Hf4Ni2InAl4 (space group C2/m); ML-DFT (r2SCAN); minimum plasma energy ħω_p: 1.98 eV
CrGe2Ag9 (space group P4/mmm); ML-DFT (r2SCAN); minimum plasma energy ħω_p: 5.06 eV
Eu5Fr2 (space group C2/c); ML-DFT (r2SCAN); minimum plasma energy ħω_p: 0.84 eV
ZrAlZnPd (space group Imm2); ML-DFT (r2SCAN); minimum plasma energy ħω_p: 3.11 eV
Ta4Nb3As4Ir (space group I-4m2); ML-DFT (r2SCAN); minimum plasma energy ħω_p: 2.61 eV
Hf6MnPt2 (space group Amm2); ML-DFT (r2SCAN); minimum plasma energy ħω_p: 1.62 eV
Y6In6CuNi2Au3 (space group C2); ML-DFT (r2SCAN); minimum plasma energy ħω_p: 1.92 eV
Ga2NbGe3 (space group P4/mmm); ML-DFT (r2SCAN); minimum plasma energy ħω_p: 4.02 eV